Machine-learning estimates, not calculations

- monoclinic HfO2, Nb-Na pair (Nb_Hf–Na_Hf): ML-HSE06 pair binding energy (Na_Hf^{3-} + Nb_Hf^{1-} ⇌ (Na_Hf-Nb_Hf)^{4-}, positive = bound) -0.58 eV
- 4H-SiC [P63mc], Au on Si's site next to Ti on Si's site: ML-predicted HSE06 pair binding energy (Au_Si^{0} + Ti_Si^{0} ⇌ (Au_Si-Ti_Si)^{0}, positive = bound) 0.17 eV